{"formula": "amorphous P₀.₅₅Sr₀.₃₂Y₀.₀₉B₀.₀₄O₁.₄₉N₀.₂₆", "xc": "ML-r²SCAN+rVV10", "remark": "a learned potential made the glass", "Young's modulus E [GPa]": 61}